Output of a DFT surrogate for possibly hypothetical materials (not calculations).

ML-r²SCAN predicts that Bi₂₅Ga₁₀Sc₃Zr₂ (P1̄) has a mean interband ε2 from 800 to 2500 nm of 63.0.
ML-r2SCAN+U shifted to the HSE06 gap gives Ac2Fe3TePO10 (P21) an efficiency of an ideal solar cell 0.5 μm thick by direct absorption of 5.0 %.
ML-r2SCAN+U+rVV10 gives HgCrO₄ (mercuric chromate) (Aem2) a density of 6.19 g/cm³.
ML-r2SCAN+rVV10 gives VTiLa₂As₂ (P4/nmm) a density of 6.48 g/cm³.
ML-r²SCAN gives Au₃Mo₃NiCu₂Zn₃₉Hf₃ (P6̄2m) an interband ε2 (1.25 eV) of 41.5.
ML-r²SCAN predicts that Zr₆Nb₃N (Cmc2₁) has a predicted band gap with spin-orbit coupling of 0.00 eV.
ML-HSE06+SOC gives GaSb/Al0.375Ga0.625Sb on AlAs(001) a predicted first layer's gap of 0.497 eV.
ML-r²SCAN gives MnAgOH₂S₂ (I4̄2d) a largest harvesting figure of 0.80 GPa.
ML-r²SCAN gives LiGe₄Sb₈ (Amm2) a Young's modulus of 40.0 GPa.
ML-r²SCAN gives Ba₂Ti₈Mn₅AlSb₃Au (P4̄m2) a permittivity at 633 nm (ε1) of 3.4.
ML-r²SCAN gives InCu₂GdTe₄ (P4̄) a hole density of states mass of 1.00 m_e.
ML-r2SCAN+rVV10 gives a-Ge₃₅S₅₁Te₁₄ (remark: a learned potential made the glass) a mean coordination of 2.7.
ML-r2SCAN+U gives Ni₂CoV₃As₆O₂₄ (P1) a gap slope with pressure of -10 meV/GPa.
ML-r2SCAN+rVV10 gives the TiN (100)/In₂O₃ (100) interface an interface dipole of -1.62 eV.
ML-r2SCAN+U predicts that BaMn8O14 (P21) has a largest spin moment within a sphere of 3.57 μB.
ML-r²SCAN predicts that N₉Co₇ (Pm3̄m) has a colour CIELAB (L*) of 77.6.
ML-r²SCAN predicts that TeF₄ (tellurium tetrafluoride) (P2₁2₁2₁) has an electronic polarisability of 6.24 Å³ per formula unit.
ML-r2SCAN+rVV10, against HSE06's band edges predicts that interstitial Sr in AgMg2GaTe4 (I-42m) has a defect's deepest level, from the nearer band edge of 0.75 eV.
ML-r²SCAN gives RhZnAgF₆ (P3̄1c) a minimum lattice thermal conductivity of 0.702 W/(m K).
ML-r²SCAN predicts that Sn₆Fe₂Zr₄Yb₉ (P4/mbm) has a width of hyperbolic range of 0.000 eV.
ML-r²SCAN predicts that BiNi₄La (F4̄3m) has an interband ε2 (5 eV) of 10.3.
ML-r²SCAN gives SnAl₂Y (P4/mmm) a plasmonic quality −ε1/ε2 at 633 nm of 0.39.
ML-r²SCAN gives Au₃Ba₂ (Cmce) a resistivity times mean free path along best axis of 24.3 ×10⁻¹⁶ Ω m².
ML-r2SCAN+SOC predicts that YAgSe2 (Pnma) has a conduction spin splitting of 0.0 meV.